the Tl (0001)–single-layer GaTe interface was studied in ML-r²SCAN+rVV10, where its unrelaxed work of separation W$_{sep}$ equals 0.37 J m-2.

the BN (110) [F-43m]/SrAu$_{2}$P$_{4}$ (001) [Fddd] interface was studied in ML-r²SCAN+rVV10 (remark: this method failed a lab check), where its ideal work of separation (W$_{sep}$) equals 0.68 J m-2.

The (20-1) surface of KTi5Te8 (C2/m) was studied in ML-BEEF-vdW, on RPBE's structures, where its energy of adsorption E$_{ad}$ of hydrogen at the BEEF-vdW level equals 0.37 eV.

a MgCu$_{2}$/InGaAs$_{2}$ (110) Schottky junction was studied in ML-r²SCAN with HSE06 band edges (remark: this method failed a lab check), where its barrier height Φ$_{Bn}$ equals -0.12 eV.

Within ML-r²SCAN with HSE06 band edges, a substitutional Si impurity at the vanadium site (Si$_{V}$) in magnesium vanadium oxide (Mg$_{2}$V$_{2}$O$_{7}$) (No. 14) (remark: further charges may be stable) is found to have a (-/0) CTL above the VBM of 1.85 eV.

an ordered Hf$_{0.125}$Zr$_{0.875}$PbO$_{3}$(102) slab (No. 6) was studied in ML-r²SCAN+rVV10, where its valence band maximum below the vacuum level equals 5.38 eV.

Within ML-DFT (r2SCAN), ordered ZrNbAl$_{0.25}$Ga$_{0.75}$O$_{6}$ (No. 102) (at 300 K) is found to have a κ$_{L}$ (isotopically pure) of 3.4 W/(m K).

a ZrGa/ZnTe (110) Schottky junction was studied in ML-r²SCAN with HSE06 band edges (remark: this method failed a lab check), where its barrier height Φ$_{Bn}$ equals 0.97 eV.

Within ML-DFT (r2SCAN), Zn$_{3}$AgSn$_{6}$As$_{12}$Pt$_{2}$ (No. 107) is found to have a modulus of elasticity in shear of 31.1 GPa.

Within ML-DFT (r2SCAN), bismuth zirconium oxide (Bi$_{2}$Zr$_{6}$O$_{15}$) (No. 7) (remark: without LO-TO splitting) is found to have an ω$_{max}$(Γ) of 765 1/cm.

the Ru (0001)–single-layer WSi$_{2}$N$_{4}$ interface was studied in ML-r²SCAN+rVV10 with HSE06 band edges (remark: this method failed a lab check), where its barrier height Φ$_{Bn}$ equals 0.99 eV.

MnAg intermetallic (No. 123) was studied in ML-DFT (PBEsol), where its room-temperature resistivity equals 10.1 μΩ·cm.

Fm-3m Au(111) on I-42d CuGaS2(101) was studied in ML-r²SCAN+rVV10 (remark: this method failed a lab check), where its ideal work of separation (W$_{sep}$) equals 1.02 J m-2.

Within ML-DFT (r2SCAN), amorphous aluminum gallium oxide (Ga/(Al+Ga) = 0.3) (remark: a learned potential made the glass) is found to have an estimated electronic gap counting tail states of 3.69 eV.

HfO$_{2}$ with a CoV overlayer was studied in ML-DFT (r2SCAN) (remark: a learned potential made the glass), where its unrelaxed work of separation equals 2.87 J m-2.

Within ML-r²SCAN+rVV10, the (100) surface of Sr8Zn4Sb7As (P-1) is found to have a valence band maximum below the vacuum level of 3.52 eV.